Estimates for ideal, clean interfaces

## TiB2(10-11) (P6/mmm) on an Ir(111) (Fm-3m) substrate
estimated r2SCAN+rVV10 results
ideal work of separation: 4.72 J m-2